# Surrogate-model predictions for possibly hypothetical materials (not simulated directly)

ZrNbBi2 (Pmn21) by ML-r2SCAN meta-GGA -> estimated Eg 0.00 eV